Estimated by a model fitted to DFT

Formula; Functional; Remark; Result
rhombohedral Ba2NF(01-12) on top of hexagonal YCuO2(10-10); estimated r²SCAN+rVV10; -; work of separation (WoS) 0.55 J/m2
cubic HfN(100) on top of CsCl-type ThTe(100); estimated r²SCAN+rVV10; -; work of separation (WoS) 2.43 J/m2
P6/mmm NbB2(10-11) on P63/mcm Y5Ge3(10-10); estimated r²SCAN+rVV10; -; work of separation (WoS) 3.05 J/m2
MAX-phase Ti2AlN(10-10) on top of α-Ta(100); estimated r²SCAN+rVV10; -; work of separation (WoS) 2.53 J/m2
TiN(001)/Si3N4(0001) (β-silicon nitride type) interface; estimated r²SCAN+rVV10; this method failed its lab check; interfacial cleavage energy 1.7 J/m2
fcc Rh(100) on top of tetragonal Ba3SiO5(110); estimated r²SCAN+rVV10; this method failed a lab check: work of separation; work of separation (WoS) 1.52 J/m2
hexagonal Ti2GaC(0001) on top of orthorhombic BaPd(010); estimated r²SCAN+rVV10; -; work of separation (WoS) 2.05 J/m2
cubic CoSi2(110) on top of FeB-type ZrGe(001); estimated r²SCAN+rVV10; -; work of separation (WoS) 2.46 J/m2
TaN(10-10) [P-6m2] on top of NiAs-type RhTe(10-11); estimated r²SCAN+rVV10; -; work of separation (WoS) 1.38 J/m2
cubic CdS(111)A on top of trigonal BaMg2Bi2(0001); estimated r²SCAN+rVV10; -; work of separation (WoS) 0.92 J/m2
WC-type MoP(10-11) on top of hexagonal Pm(0001); estimated r²SCAN+rVV10; -; work of separation (WoS) 3.21 J/m2
trigonal ZrSe2(0001) on top of monoclinic As2S3(010); estimated r²SCAN+rVV10; -; work of separation (WoS) 0.23 J/m2